Properties predicted by machine learning for materials that may not exist (not simulated directly)

We ran ML-r²SCAN on trigonal CrBeIO6 (P312) and found that its cohesive energy is 4.36 eV per atom.
We ran ML-r²SCAN on triclinic InCd3B12AsS25 (P-1) and found that its cohesive energy is 4.32 eV per atom.
When monoclinic Mn8SiGe3PtSe3 (Cm) is calculated with ML-r²SCAN, the cohesive energy is 3.83 eV per atom.
When cubic ordered Sr0.25Ca0.75V2O6 (Fm-3m) is calculated with ML-r²SCAN+rVV10, the cohesive energy is 6.07 eV per atom.
When monoclinic AlTa4C (Pm) is calculated with ML-r²SCAN, the cohesive energy is 7.55 eV per atom.
We ran ML-r²SCAN on La2FeGe6 (Amm2) and found that its cohesive energy is 4.46 eV per atom.
When TmSc3O6 (Ia-3) is calculated with ML-r²SCAN, the cohesive energy is 7.21 eV per atom.
We ran ML-r²SCAN on AgTaAs2O6(As2O7) (P212121) and found that its cohesive energy is 4.59 eV per atom.